# A fitted model's guesses for real and hypothetical materials

When 1L PtS<sub>2</sub> supported on Rh(100) is calculated with ML-r²SCAN+rVV10 with HSE06 band edges (remark: this method failed a lab check), the Schottky barrier to the conduction band is 1.27 eV.

When Na(110) on bixbyite-type In<sub>2</sub>O<sub>3</sub>(110) is calculated with ML-r²SCAN+rVV10 with HSE06 band edges, the Schottky barrier to the conduction band is -0.54 eV.

When La5Sn2Ge (space group Pbam) is calculated with ML-r²SCAN, quasi-harmonic to first order, the r²SCAN orientation-averaged coefficient of linear thermal expansion at room temperature is 11.1 10⁻⁶/K.

When amorphous SiO2/HfO2 with an oxide layer of 75% Zr and 25% W is calculated with ML-r2SCAN meta-GGA (remark: a learned potential made the glass; this method failed a lab check; the HfO2 is largely crystalline), the threshold voltage shift ΔV<sub>th</sub> is -0.124 V.

We ran ML-HSE06 hybrid DFT on Rb2WO2F4 (space group Cm) and found that its electronic contribution to the dielectric constant is 2.34.

When Au(111) on YTaO<sub>4</sub>(010) is calculated with ML-r²SCAN+rVV10 (remark: this method failed a lab check), the separation work is 0.51 J/m2.

When the zinc-blende BN(110)/trigonal SrMg<sub>2</sub>As<sub>2</sub>(10-11) heterointerface is calculated with ML-r²SCAN+rVV10 with HSE06 band edges, the VBO (film − the substrate) is -3.50 eV.

When 1L Bi<sub>2</sub>Te<sub>3</sub> supported on ZrSiS is calculated with ML-r²SCAN+rVV10 with HSE06 band edges (remark: this method failed a lab check), the Schottky barrier to the conduction band is -0.26 eV.

When interstitial H in Bi4SiSe7 (space group P-3m1) is calculated with an ML model of the study of a defect (r²SCAN+rVV10, against HSE06's band edges) (remark: further charges may be stable), the defect formation energy at mid-gap under the most favorable growth conditions is 0.83 eV.

When amorphous B66Co34 oxynitride with 28% N is calculated with ML-r²SCAN+rVV10 (remark: a learned potential made the glass), the Young's modulus (Y) is 76 GPa.

When the Sc<sub>3</sub>Si<sub>5</sub>/InGaP<sub>2</sub>(110) interface is calculated with ML-r2SCAN meta-GGA, the interface energy per unit area is 0.05 J/m2.

We ran ML-r2SCAN meta-GGA on crystalline NbZrC<sub>2</sub>/a-ZrO<sub>2</sub>, interfacial oxygen 2 nm⁻² (remark: a learned potential made the glass; this method failed a lab check) and found that its gate electrode EWF is 3.97 eV.

When Ag3 B1 Cu1 Nb2 Te8 (space group I-42m) is calculated with ML-r2SCAN meta-GGA, the shear modulus is 12.5 GPa.

We ran ML-r2SCAN meta-GGA on As1 Te2 Y2 (20-1) (space group C2/m) and found that its ionization potential is 4.88 eV.

When Be2SnGeP4 (space group Pmn21) is calculated with ML-HSE06+D3, the ΔE<sub>f</sub> is -0.28 eV/atom.

When a lithium-for-oxygen substitution in Ba1 Ni1 O2 (space group Cmcm) is calculated with ML-HSE06 hybrid DFT (remark: further charges may be stable), the charge-state transition level (−/0) referenced to the VBM is 1.72 eV.